Q: What does ML-r2SCAN+rVV10 give for amorphous Si76Al16Zn5La3 oxide (remark: a learned potential made the glass)?
A: The average bond distance is 1.704 Å.

Task: estimate the ML-r2SCAN+rVV10 result for amorphous boron aluminum oxide (Al/(B+Al) = 0.23) (remark: a learned potential made the glass).
Answer: average bond distance 1.494 Å

Task: estimate the ML-r2SCAN+rVV10 result for amorphous germanium tellurium oxynitride (Ge0.95Te0.05O0.068N1.288) (remark: a learned potential made the glass).
Answer: average bond distance 1.945 Å

Task: estimate the ML-r2SCAN result for amorphous Co–Hf–P (71 at.% Co, 15 at.% Hf and 14 at.% P) (remark: a learned potential made the glass).
Answer: average bond distance 2.585 Å